Estimated by a model fitted to DFT

Q: What does surrogate HSE06 give for the +5 state of the interstitial Bi atom in rhombohedral LaAlO3?
A: The activation energy for migration is 3.04 eV.

Q: What does ML-estimated HSE06 give for Ga-site Ca with an adjacent Ga vacancy carrying total charge -4 in zinc-blende GaSb?
A: The kinetic barrier to long-range diffusion is 2.37 eV.

Task: estimate the ML-r2SCAN result for interstitial B in charge state -1 in Sc2O3 (Ia-3) (bixbyite).
Answer: diffusion barrier 1.88 eV

Task: estimate the estimated HSE06 result for nitrogen hopping via vacancies in HfO2 (Pca21) (polar orthorhombic, on O's site, paired with a vacancy of O, charge +1).
Answer: migration barrier 1.3 eV

Q: What does ML-HSE06 give for Co interstitial in charge state +1 in InGaZnO4 (P2/m) (ordered crystalline)?
A: The migration barrier is 0.49 eV.

Q: What does estimated r2SCAN give for La-site Lu with an adjacent La vacancy in charge state -3 in La2O3 (hexagonal)?
A: The activation energy for migration is 1.88 eV.

Q: What does surrogate r2SCAN give for interstitially diffusing Bi with charge +3 in SiC (3C)?
A: The long-range migration barrier is 3.43 eV.

Task: estimate the estimated r2SCAN result for F on interstitial sites in charge state +1 in ZnS (zinc-blende).
Answer: diffusion barrier 1.26 eV

Q: What does surrogate HSE06 give for diffusing B interstitials carrying total charge -1 in Y3Al5O12 (Ia-3d) (garnet)?
A: The diffusion barrier is 1.35 eV.